Estimates, from a fitted model

# ML-estimated energy gap [electron-volts]; ML-estimated volume per atom V₀ [Å³]
TaV4O21 = 2.3 15.8
BaSb = 0.49 41
PdGeSe3 = 1.6 24
SrSnSe4H2 = 2.1 24
Rb2FeGe3Se8 = 1.8 29
Li2NiSn3S7.75O0.25 = 1.3 20
CsTaSe2O7 = 4.5 17.0
Sn0.93V0.07S2 (space group P-3m1) = 1.8 23